# Approximate values from a learned model for possibly hypothetical materials (not first-principles results)

1. Ce(111) on CaZrO3(001) (orthorhombic perovskite structure): ML-r2SCAN+rVV10 (remark: this method failed a lab check) adhesion energy W_ad (capped at twice the metal's surface energy) 1.71 J m-2
2. Pd(001) on CaSnO3(001) (orthorhombic perovskite structure): ML-r2SCAN+rVV10 (remark: this method failed a lab check) adhesion energy W_ad (capped at twice the metal's surface energy) 1.65 J m-2
3. Ti(0001) on HfN(110) (rock salt structure): ML-r2SCAN+rVV10 (remark: this method failed a lab check) adhesion energy W_ad (capped at twice the metal's surface energy) 4.45 J m-2
4. CuPd(110) coating on InTaO4(010): ML-r2SCAN+rVV10 (remark: this method failed a lab check) adhesion energy W_ad (capped at twice the metal's surface energy) 1.41 J m-2
5. Pb(111) coating on Ca-terminated CaSnO3(010): ML-r2SCAN+rVV10 (remark: this method failed a lab check) adhesion energy W_ad (capped at twice the metal's surface energy) 0.55 J m-2
6. Cu(001) coating on MgF2(100): ML-r2SCAN+rVV10 (remark: this method failed a lab check) adhesion energy W_ad (capped at twice the metal's surface energy) 0.390 J m-2
7. RuAl(110) on Al2O3(100) (β-gallia structure): ML-r2SCAN+rVV10 (remark: this method failed a lab check) adhesion energy W_ad (capped at twice the metal's surface energy) 0.66 J m-2
8. Bi(0001) coating on Nb-terminated Nb2AlC(0001): ML-r2SCAN+rVV10 (remark: this method failed a lab check) adhesion energy W_ad (capped at twice the metal's surface energy) 0.60 J m-2
9. Mg(0001) on Na2O(110) (antifluorite structure): ML-r2SCAN+rVV10 (remark: this method failed a lab check) adhesion energy W_ad (capped at twice the metal's surface energy) 0.98 J m-2
10. TiN(001) coating on YVO4(100): ML-r2SCAN+rVV10 (remark: this method failed a lab check) adhesion energy W_ad (capped at twice the metal's surface energy) 0.99 J m-2
11. Ni(001) on NiGe(210) (MnP structure): ML-r2SCAN+rVV10 (remark: this method failed a lab check) adhesion energy W_ad (capped at twice the metal's surface energy) 3.27 J m-2
12. Os(0001) coating on BaF2(111): ML-r2SCAN+rVV10 (remark: this method failed a lab check) adhesion energy W_ad (capped at twice the metal's surface energy) 0.58 J m-2
13. Re(0001) coating on Y2Si2O7(110): ML-r2SCAN+rVV10 (remark: this method failed a lab check) adhesion energy W_ad (capped at twice the metal's surface energy) 1.17 J m-2
14. Nb(110) coating on Ti-terminated Ti2SC(0001): ML-r2SCAN+rVV10 (remark: this method failed a lab check) adhesion energy W_ad (capped at twice the metal's surface energy) 4.11 J m-2
15. Ru(0001) coating on CoSi(001): ML-r2SCAN+rVV10 (remark: this method failed a lab check) adhesion energy W_ad (capped at twice the metal's surface energy) 4.38 J m-2
16. Na(110) on BeO(11−20) (wurtzite structure): ML-r2SCAN+rVV10 (remark: this method failed a lab check) adhesion energy W_ad (capped at twice the metal's surface energy) 0.304 J m-2
17. CuAu(101) coating on MoB2(10−14): ML-r2SCAN+rVV10 (remark: this method failed a lab check) adhesion energy W_ad (capped at twice the metal's surface energy) 2.77 J m-2
18. Mg(0001) on MoSi2(110) (molybdenum disilicide structure): ML-r2SCAN+rVV10 (remark: this method failed a lab check) adhesion energy W_ad (capped at twice the metal's surface energy) 1.32 J m-2
19. Cu(111) on SrMoO3(110) (cubic perovskite structure): ML-r2SCAN+rVV10 (remark: this method failed a lab check) adhesion energy W_ad (capped at twice the metal's surface energy) 1.49 J m-2
20. Cu(001) on Mo2C(110) (ζ-Fe2N structure): ML-r2SCAN+rVV10 (remark: this method failed a lab check) adhesion energy W_ad (capped at twice the metal's surface energy) 3.52 J m-2
21. Pt(001) coating on Ta-terminated Ta2N(10−11): ML-r2SCAN+rVV10 (remark: this method failed a lab check) adhesion energy W_ad (capped at twice the metal's surface energy) 4.91 J m-2
22. CoAl(110) coating on Pb-terminated PbTiO3(100): ML-r2SCAN+rVV10 (remark: this method failed a lab check) adhesion energy W_ad (capped at twice the metal's surface energy) 0.87 J m-2
23. Cu(001) coating on Ta2Si(112): ML-r2SCAN+rVV10 (remark: this method failed a lab check) adhesion energy W_ad (capped at twice the metal's surface energy) 3.68 J m-2
24. Cu(001) coating on YF3(111): ML-r2SCAN+rVV10 (remark: this method failed a lab check) adhesion energy W_ad (capped at twice the metal's surface energy) 0.60 J m-2
25. Mo(110) coating on SrMoO4(001): ML-r2SCAN+rVV10 (remark: this method failed a lab check) adhesion energy W_ad (capped at twice the metal's surface energy) 1.49 J m-2
26. Pt(111) coating on RuO2(110): ML-r2SCAN+rVV10 (remark: this method failed a lab check) adhesion energy W_ad (capped at twice the metal's surface energy) 1.80 J m-2
27. Sr(001) coating on Sn-terminated SrSnO3(010): ML-r2SCAN+rVV10 (remark: this method failed a lab check) adhesion energy W_ad (capped at twice the metal's surface energy) 0.94 J m-2
28. Cu(111) coating on VC(110): ML-r2SCAN+rVV10 (remark: this method failed a lab check) adhesion energy W_ad (capped at twice the metal's surface energy) 3.76 J m-2
29. Al3Sc(111) coating on NiGe(111): ML-r2SCAN+rVV10 (remark: this method failed a lab check) adhesion energy W_ad (capped at twice the metal's surface energy) 2.44 J m-2
30. Au(001) coating on YVO4(110): ML-r2SCAN+rVV10 (remark: this method failed a lab check) adhesion energy W_ad (capped at twice the metal's surface energy) 0.54 J m-2
31. V(110) coating on Pd2Si(10−11): ML-r2SCAN+rVV10 (remark: this method failed a lab check) adhesion energy W_ad (capped at twice the metal's surface energy) 3.83 J m-2
32. Pd(111) coating on Zr-terminated CaZrO3(010): ML-r2SCAN+rVV10 (remark: this method failed a lab check) adhesion energy W_ad (capped at twice the metal's surface energy) 1.52 J m-2